# Values estimated by a neural network for real and hypothetical materials (not first-principles results)

Compound & Symmetry & System & Functional & Remark & Result \\
\hline
Zr₀.₅Si₀.₃₈Al₀.₁Hf₀.₀₂O₁.₉₅ glass & - & - & ML-r2SCAN+rVV10 & a learned potential made the glass & energy of formation from the elements -3.32 eV per atom \\
technetium (101̄1) deposited on calcium cyanamide (011̄2) & - & - & ML-r2SCAN+rVV10 with HSE06 band edges & this method failed a lab check & φBn 2.06 eV \\
AuCu on GaN(000-1) & - & - & ML-DFT-r2SCAN & - & interface energy 1.39 J/m^2 \\
Ge₀.₅As₀.₀₈Te₀.₁₂Se₀.₃ glass & - & - & an ML model of a learned potential & - & density ρ 4.85 g/cc \\
Na2HgSiS4 & Pmn21 & - & ML-r2SCAN, without spin-orbit coupling, over all directions & - & average electron effective mass 0.33 m_e \\
La2MnMoO6 & P-1 & (1-11) surface, from the bulk band edges & ML-r2SCAN+U & - & ionization energy 4.22 eV \\
tetragonal Ba₂OSe & P4/nmm & - & ML-r2SCAN and r2SCAN+rVV10 & - & high-frequency dielectric constant ε∞ 4.46 \\
rhombohedral Bi₂GeS₄(0001) slab & R3̄m & - & ML-r2SCAN+D4 & - & ionization energy 6.30 eV \\